Calculated results with some random noise added

{"compound": "α-Al2O3", "system": "substitutional Ge on the Al site immediately neighbouring Zn on the Al sublattice", "method": "approximate HSE06", "neutral-state association energy [eV]": 5.89}
{"compound": "polar orthorhombic HfO2", "system": "Ta_Hf-Y_Hf pair", "method": "approximate HSE06", "remark": "some electrons of Ta_Hf–Y_Hf(-5) may be the host's own; Ta_Hf–Y_Hf(-5) may not be converged; some electrons of Ta_Hf(-4) may be the host's own", "pair binding energy (Ta_Hf(-4) + Y_Hf(-1) → Ta_Hf–Y_Hf(-5)) [eV]": -0.57}
{"compound": "4H-SiC", "system": "nearest-neighbour configuration of the V_Si defect and the Si vacancy", "method": "approximate HSE06", "remark": "v_Si–v_Si(0) can rearrange into a lower defect; v_Si can rearrange into a lower defect", "binding energy (positive if they attract) (Fermi level at mid-gap) [eV]": 0.06}
{"compound": "diamond-cubic Ge", "space_group": "Fd-3m", "system": "nearest-neighbour pair of Bi on the Ge sublattice and S occupying one Ge site", "method": "approximate HSE06", "remark": "a level of Bi_Ge–S_Ge(0) may be missing", "binding energy of the neutral pair [eV]": 1.51}
{"compound": "silicon", "system": "nearest-neighbour pair of a single Ge atom replacing Si and the In-on-Si substitution", "method": "approximate HSE06", "complex binding energy with E_F at the conduction band's bottom [eV]": 0.16}
{"compound": "diamond", "system": "Al_C-C_i pair", "method": "approximate HSE06", "remark": "the host may rearrange around Al_C–C_i(-3)", "pair binding energy (Al_C(-1) + C_i(-2) → Al_C–C_i(-3)) [eV]": 2.41}
{"compound": "monoclinic ZrO2", "system": "Ge substituting for Zr paired with Si on the Zr site", "method": "approximate HSE06", "binding energy for E_F pinned at the host's own trapped hole's level [eV]": 0.2}
{"compound": "tetragonal SrTiO3", "space_group": "I4/mcm", "system": "Al_Ti-Sc_Ti pair", "method": "approximate HSE06", "remark": "sensitive to the host's soft mode; the perfect host can distort, which the reference lacks; the host may rearrange around Al_Ti–Sc_Ti(0)", "complex binding energy, Al_Ti(+1) + Sc_Ti(-1) → Al_Ti–Sc_Ti(0) [eV]": 1.08}